Surrogate-model predictions

- Te2O5 (100)/Li2Te (111) interface: surrogate r2SCAN+rVV10 interface separation energy 1.56 J/m2
- interface between Pt (001) and MoN-ended δ-MoN-structured MoN (11−20): surrogate r2SCAN+rVV10 (remark: this method has passed no lab check, and failed one on pairs that react) work of interfacial separation per unit area 4.18 J/m2
- Pt2Ge3 (100)/YPt3 (100) interface: surrogate r2SCAN+rVV10 interface separation energy 3.97 J/m2
- Nb3Si2 (100)/LaOF (101) interface: surrogate r2SCAN+rVV10 (remark: this method failed a lab check: work of separation) interface separation energy 1.35 J/m2